Machine-learning estimates, not calculations

[ML-HSE06] baddeleyite-type HfO2, complex of K at a site normally held by Hf and In at a site normally held by Hf at nearest-neighbour separation (remark: shallow levels aren't counted): E(-1/-2) − E_VBM = 1.28 eV